Machine-learned estimates follow: all values approximate what the named method would give, and none is a calculation or measurement. Some random noise has been added.

Question: For Ag(001)/SrMoO3(110) with a sheet density of 2.3e14 H atoms per cm² between film and substrate (remark: not checked against measurements), what is the relaxed interfacial work of separation in ML-r2SCAN meta-GGA? Answer: 0.3 J/m2.
Method: ML-r2SCAN+rVV10; property: interfacial work of separation (both surfaces relaxed, impurity retained by the one that binds it more strongly); structure: Tl(0001) in contact with TiC(001) across an interface containing 2/3 ML of H (remark: this method has passed no lab check, and failed one on pairs that react); value: about 0.65 J/m2.
With exchange and correlation described by ML-r2SCAN meta-GGA, the interfacial work of separation (both surfaces relaxed, impurity retained by the one that binds it more strongly) for Cr(110) in contact with Ta2C(0001) across an interface containing Ti at 10.9 atoms per nm² (remark: not checked against measurements) is 4.35 J/m2.
For a system consisting of In(101) deposited over 1 ML of C on Sr-ended SrVO3(001) (remark: not checked against measurements), the ML-r2SCAN meta-GGA relaxed interfacial work of separation is about 0.5 J/m2.
The ML-r2SCAN meta-GGA result for the work of separation after relaxation of the Pb(001)/LaB6(111) interface with F at a dose of 1.0e15 cm^-2 (remark: not checked against measurements) is 0.23 J/m2.
The ML-r2SCAN meta-GGA result for the film-substrate work of separation (including relaxation, with the impurity remaining on the surface where it is more stable) of Sn(100) on YF3(001) with 3/4 ML of N where the two meet (remark: not checked against measurements) is 0.1 J/m2.
Modelling Ag(111) bonded to C49-structured TiSi2(001) with a sheet density of 2.8e14 F atoms per cm² in between (remark: not checked against measurements) with ML-r2SCAN meta-GGA, one finds that the relaxed adhesion energy (work per area to split the interface, minimized over which surface keeps the impurity) is 0.9 J/m2.
For the relaxed interfacial work of separation for the CuAu(101)/WO3(001) junction incorporating a sheet density of 1.3e15 C atoms per cm² (remark: this method failed a lab check: a work of adhesion's change between two substrates), the ML-r2SCAN+rVV10 value is 0.45 J/m2.
Entry for Bi(0001) on Ta2Si(101) with Al at 0.57 monolayer coverage trapped beneath the film (remark: this method has passed no lab check, and failed one on pairs that react): ML-r2SCAN+rVV10 relaxed separation energy per unit area = 1.0 J/m2.
